Surrogate-model predictions for real and hypothetical materials (not first-principles results).

We ran ML-DFT-HSE06 on NbSi₂S₈(001) (P4̄n2) (from the bulk band edges) and found that its VBM depth below vacuum is 5.97 eV.
When the (110) surface of Ac3InSe6 (Cmc21) (from the bulk band edges) is calculated with ML-DFT-r2SCAN, the VBM depth below vacuum is 5.62 eV.
When Ta₂Ca₂O₇(001) (P2₁) (from the bulk band edges) is calculated with ML-DFT-HSE06, the VBM depth below vacuum is 7.50 eV.
We ran ML-r2SCAN+rVV10 on the (010) surface of MgSr3Te4 (Pmn21) (from the bulk band edges) and found that its VBM depth below vacuum is 4.87 eV.
We ran ML-DFT-HSE06 on the (110) surface of ZnGeN2 (I-42d) (from the bulk band edges) and found that its VBM depth below vacuum is 6.72 eV.
When the (10-1) surface of Sr3Ge2Si4 (P21/c) (from the bulk band edges) is calculated with ML-DFT-HSE06, the VBM depth below vacuum is 3.84 eV.
When C₁₂H₁₂N₂S₂(111) (P2₁) (from the bulk band edges) is calculated with ML-DFT-HSE06, the VBM depth below vacuum is 6.00 eV.
When the (110) surface of Na3BP2 (C2/c) (from the bulk band edges) is calculated with ML-r2SCAN+rVV10, the VBM depth below vacuum is 3.66 eV.
We ran ML-DFT-HSE06 on the (101) surface of Sr2MnO4 (I4/mmm) (from the bulk band edges) and found that its VBM depth below vacuum is 5.10 eV.
We ran ML-DFT-r2SCAN on the (001) surface of BC2N (Pmm2) (from the bulk band edges) and found that its VBM depth below vacuum is 6.19 eV.
We ran ML-DFT-HSE06 on NiKI₃(112̄0) (P6₃/mmc) (from the bulk band edges) and found that its VBM depth below vacuum is 6.18 eV.
We ran ML-DFT-r2SCAN on Ga₂Ba₃N₄(101) (Pnna) (from the bulk band edges) and found that its VBM depth below vacuum is 2.05 eV.
When the (011) surface of NiSb2O5 (Pnma) (from the bulk band edges) is calculated with ML-DFT-HSE06, the VBM depth below vacuum is 6.19 eV.
We ran ML-DFT-HSE06 on BaSn₄P₆O₂₄(101̄1) (R3̄) (from the bulk band edges) and found that its VBM depth below vacuum is 9.15 eV.
When Ag₇CoIn₇O₁₅(011) (P2₁) (from the bulk band edges) is calculated with ML-DFT-r2SCAN, the VBM depth below vacuum is 5.45 eV.
When RhSbF₆(110) (Fm3̄m) (from the bulk band edges) is calculated with ML-DFT-HSE06, the VBM depth below vacuum is 7.87 eV.